Na2PuRh2O6 (C2/m) was studied in ML-r2SCAN shifted to the HSE06 gap, where its energy at which direct absorption first reaches 1 per micrometre equals 2.8 eV. Sb3Pt9Si2 (Immm) was studied in ML-r2SCAN meta-GGA, where its imaginary dielectric function ε_2(633 nm) equals 24. Ca2Co9Sn2GeC2 (I-43m) was studied in ML-r2SCAN meta-GGA, where its avg. Im ε_inter for λ from 800 to 2500 nm equals 32. In3Sb10Pt2S5 (P-4) was studied in ML-r2SCAN meta-GGA, where its Im ε_inter at ħω = 2 eV equals 16. The (001) surface of Co3Sb4(N2H4)2(OH)2S8 (P-1) (from the bulk band edges) was studied in ML-HSE06 hybrid DFT, where its EA equals 3.7 eV. PtZnGa (Amm2) was studied in ML-r2SCAN meta-GGA, where its Im ε_inter at ħω = 1.5 eV equals 15. SnH3SCl3 (Pmc21) was studied in ML-r2SCAN+rVV10 shifted to the HSE06 gap, where its static electronic birefringence equals 0.13. Within ML-r2SCAN+rVV10 shifted to the HSE06 gap, MoO(Se2O5)(SeO3) (Cc) is found to have a predicted E_onset − E_g of 0.11 eV. Within ML-r2SCAN + SOC, KLiCdTe2 (I-4m2) is found to have a VB spin-splitting coefficient α of 0.116 eV Å. Within ML-r2SCAN with HSE06 band edges, Re on Nb's site in Ba4Nb2O9 (P63/m) (in the growth that favours it most) (remark: further charges may be stable) is found to have a formation energy E_f of the defect with charge -1 for a Fermi level at the top of the valence band of 4.1 eV. KGd2NbO6 (C2/m) was studied in ML-r2SCAN meta-GGA, where its elastic constant C13 equals 74 GPa. ordered Cs1.5Rb0.5CdSn (Pm) was studied in ML-r2SCAN shifted to the HSE06 gap + SOC, where its zero-frequency electronic refractive index equals 3.2. Within ML-r2SCAN meta-GGA, Nb6WSc (I4/mmm) is found to have a Debye temperature θ_D of 264 K. The (010) surface of Cd2Cu(OH)6 (P21/c) was studied in ML-r2SCAN meta-GGA, where its position of filled surface states above the valence band edge equals 0.18 eV. YbMgAu (Pnma) was studied in ML-r2SCAN meta-GGA, where its width of the energy range where the principal components of Re ε differ in sign equals 0.00 eV. Within ML-r2SCAN meta-GGA, CaPdCuAl (R3m) is found to have an optical absorption per unit volume of a small spherical particle in water between 700 and 1350 nm of 3.5 μm²/μm³.